# Estimates from a network trained on simulations (not first-principles results)

Within ML-r2SCAN, Au2Bi on c-BN(110) is found to have an interfacial energy σ of 3.42 J/m².